Surrogate-model predictions

When Fm-3m Ir(110) on R-3c LaCuO3(11-20) is calculated with estimated r2SCAN+rVV10, the work of separation per unit area is 3.18 J/m2. We ran estimated r2SCAN+rVV10 on a hexagonal Os(0001)/trigonal SrMg2As2(10-11) junction (remark: this method failed a lab check: work of separation) and found that its work of separation per unit area is 1.48 J/m2. When an orthorhombic Ga(111)/orthorhombic YCuS2(001) junction is calculated with estimated r2SCAN+rVV10 (remark: this method failed a lab check: work of separation), the work of separation per unit area is 0.66 J/m2. We ran estimated r2SCAN+rVV10 on a tetragonal In(001)/cubic Cu(111) junction and found that its work of separation per unit area is 2.07 J/m2.